A fitted model's guesses for possibly hypothetical materials (not calculations).

Calculations on Ru<sub>4</sub>NiCu (No. 123) with ML-r2SCAN yield a λ × ρ<sub>0</sub> of 6.8 ×10⁻¹⁶ Ω m².
Calculations on TiY<sub>2</sub>N (No. 129) with ML-r2SCAN yield a λ × ρ<sub>0</sub> of 26.6 ×10⁻¹⁶ Ω m².
Calculations on Sr<sub>3</sub>TiAg<sub>2</sub> (No. 2) with ML-r2SCAN yield a λ × ρ<sub>0</sub> of 41.3 ×10⁻¹⁶ Ω m².
With ML-r2SCAN, we obtain for La<sub>2</sub>Ir<sub>3</sub>PdZn<sub>4</sub> (No. 111) a λ × ρ<sub>0</sub> of 21.4 ×10⁻¹⁶ Ω m².
Calculations on PdPtRhIn (No. 47) with ML-r2SCAN yield a λ × ρ<sub>0</sub> of 8.1 ×10⁻¹⁶ Ω m².
Calculations on Ca<sub>2</sub>PrInGa<sub>9</sub> (No. 1) with ML-r2SCAN yield a λ × ρ<sub>0</sub> of 24.4 ×10⁻¹⁶ Ω m².
Calculations on Y<sub>2</sub>NiPdGa<sub>4</sub> (No. 38) with ML-r2SCAN yield a λ × ρ<sub>0</sub> of 17.8 ×10⁻¹⁶ Ω m².
With ML-r2SCAN, we obtain for ScMn<sub>2</sub>Rh<sub>8</sub> (No. 65) a λ × ρ<sub>0</sub> of 12.4 ×10⁻¹⁶ Ω m².
Calculations on Yb<sub>2</sub>MgNi<sub>10</sub>Sn (No. 194) with ML-r2SCAN yield a λ × ρ<sub>0</sub> of 15.6 ×10⁻¹⁶ Ω m².
Calculations on Sr<sub>2</sub>ZnAg<sub>6</sub> (No. 164) with ML-r2SCAN yield a λ × ρ<sub>0</sub> of 16.6 ×10⁻¹⁶ Ω m².
With ML-r2SCAN, we obtain for Ca<sub>2</sub>Pt<sub>4</sub>CdSn<sub>3</sub> (No. 115) a λ × ρ<sub>0</sub> of 14.7 ×10⁻¹⁶ Ω m².
With ML-r2SCAN, we obtain for Ti<sub>2</sub>Sb (No. 139) a λ × ρ<sub>0</sub> of 21.3 ×10⁻¹⁶ Ω m².
With ML-r2SCAN, we obtain for LaZn<sub>2</sub>PuP (No. 166) a λ × ρ<sub>0</sub> of 39.4 ×10⁻¹⁶ Ω m².
With ML-r2SCAN, we obtain for La<sub>2</sub>Mg<sub>6</sub>Sc<sub>2</sub>Al<sub>4</sub>AgPd<sub>10</sub> (No. 123) a λ × ρ<sub>0</sub> of 14.9 ×10⁻¹⁶ Ω m².
Calculations on BiPt<sub>4</sub>S<sub>8</sub> (No. 12) with ML-r2SCAN yield a λ × ρ<sub>0</sub> of 49.8 ×10⁻¹⁶ Ω m².
With ML-r2SCAN, we obtain for Zr<sub>6</sub>Sc<sub>6</sub>Co<sub>2</sub>NiPt (No. 204) a λ × ρ<sub>0</sub> of 20.4 ×10⁻¹⁶ Ω m².
Calculations on Nb<sub>6</sub>InSn (No. 38) with ML-r2SCAN yield a λ × ρ<sub>0</sub> of 19.7 ×10⁻¹⁶ Ω m².
Calculations on Sr<sub>2</sub>AgIn (No. 11) with ML-r2SCAN yield a λ × ρ<sub>0</sub> of 32.6 ×10⁻¹⁶ Ω m².
Calculations on Zr9Ga2Fe14Co4Ge12C (P-1) with ML-r2SCAN yield a λ × ρ<sub>0</sub> of 36.5 ×10⁻¹⁶ Ω m².
Calculations on La<sub>3</sub>Al<sub>4</sub>Bi<sub>2</sub>Pt<sub>21</sub>Au<sub>32</sub> (No. 2) with ML-r2SCAN yield a λ × ρ<sub>0</sub> of 23.2 ×10⁻¹⁶ Ω m².
With ML-r2SCAN, we obtain for GaW (No. 74) a λ × ρ<sub>0</sub> of 14.7 ×10⁻¹⁶ Ω m².
With ML-r2SCAN, we obtain for LaPtSi<sub>3</sub> (No. 107) a λ × ρ<sub>0</sub> of 19.5 ×10⁻¹⁶ Ω m².
Calculations on ScMnCoC2 (I-4m2) with ML-r2SCAN yield a λ × ρ<sub>0</sub> of 12.6 ×10⁻¹⁶ Ω m².
Calculations on V<sub>2</sub>Mo<sub>3</sub>Pt<sub>3</sub>W<sub>4</sub>Au<sub>3</sub> (No. 164) with ML-r2SCAN yield a λ × ρ<sub>0</sub> of 15.0 ×10⁻¹⁶ Ω m².
Calculations on Ba2GeIn2 (C2/m) with ML-r2SCAN yield a λ × ρ<sub>0</sub> of 43.3 ×10⁻¹⁶ Ω m².
With ML-r2SCAN, we obtain for La<sub>3</sub>Rh<sub>9</sub>P<sub>2</sub> (No. 164) a λ × ρ<sub>0</sub> of 19.8 ×10⁻¹⁶ Ω m².
Calculations on La<sub>2</sub>LiSe (No. 63) with ML-r2SCAN+rVV10 yield a λ × ρ<sub>0</sub> of 27.5 ×10⁻¹⁶ Ω m².
With ML-r2SCAN+rVV10, we obtain for Sc<sub>4</sub>S<sub>7</sub> (No. 111) a λ × ρ<sub>0</sub> of 33.0 ×10⁻¹⁶ Ω m².
Calculations on LuSnCo (No. 189) with ML-r2SCAN yield a λ × ρ<sub>0</sub> of 36.6 ×10⁻¹⁶ Ω m².
With ML-r2SCAN, we obtain for Mg<sub>2</sub>PdPt (No. 38) a λ × ρ<sub>0</sub> of 13.2 ×10⁻¹⁶ Ω m².
Calculations on HfVCo (No. 74) with ML-r2SCAN yield a λ × ρ<sub>0</sub> of 12.8 ×10⁻¹⁶ Ω m².
With ML-r2SCAN, we obtain for Ca<sub>2</sub>Ni<sub>4</sub>AlGe<sub>3</sub> (No. 115) a λ × ρ<sub>0</sub> of 11.5 ×10⁻¹⁶ Ω m².